ML-DFT (r2SCAN) predicts that Fe5Nd3O12 garnet (at 300 K) has a CV/V of 2.58 MJ/(m³ K).

ML-DFT (r2SCAN) gives CaDy2O5Pd [Cc, monoclinic] (at 300 K) a CV/V of 2.56 MJ/(m³ K).